Machine-learning estimates for known or invented materials.

ML-r2SCAN run on La2Ru2Cd15 (R-3m) finished: cohesion energy = 2.12 eV per atom
ML-r2SCAN run on Al16SnGe3Sb3As9 (R3m, #160) finished: cohesion energy = 3.69 eV per atom
ML-r2SCAN run on Ca4La2Y2Zn3Au15 (P1) finished: cohesion energy = 3.83 eV per atom
ML-r2SCAN run on intermetallic SrNi2Ga2 (P4/nmm, #129) finished: cohesion energy = 3.74 eV per atom
ML-r2SCAN run on intermetallic YBeFe2 (P-62m, #189) finished: cohesion energy = 4.27 eV per atom
ML-r²SCAN+rVV10 run on aluminum bismuth carbide Al3BiC2 (Pmmn, #59) finished: cohesion energy = 4.97 eV per atom
ML-r²SCAN+rVV10 run on Cs2Te2 (Cc) finished: cohesion energy = 2.67 eV per atom
ML-r²SCAN+rVV10 run on hafnium tantalum selenide HfTaSe6 (C2/m, #12) finished: cohesion energy = 4.86 eV per atom
ML-r2SCAN run on nickel neptunium oxide Ni3Np2O7 (I4/mmm, #139) finished: cohesion energy = 5.80 eV per atom
ML-r²SCAN+rVV10 run on Y2Zr3NbSi4N2 (P4/mmm, #123) finished: cohesion energy = 6.36 eV per atom
ML-r2SCAN run on gallium chromium sulfide GaCr3S5 (C2/m, #12) finished: cohesion energy = 4.03 eV per atom
ML-r²SCAN+rVV10 run on GeTeSe (Pbcn) finished: cohesion energy = 3.18 eV per atom
ML-r2SCAN run on Zr2TaBe6Mo3Rh8 (R-3m, #166) finished: cohesion energy = 5.65 eV per atom
ML-r²SCAN+rVV10 run on BeVSb3Te4PdAu5 (P1) finished: cohesion energy = 3.50 eV per atom
ML-r2SCAN run on GeCo2Zn3 (Imma, #74) finished: cohesion energy = 2.99 eV per atom
ML-r2SCAN run on lanthanum platinum gallium arsenide La2Pt4GaAs3 (P-4m2, #115) finished: cohesion energy = 5.23 eV per atom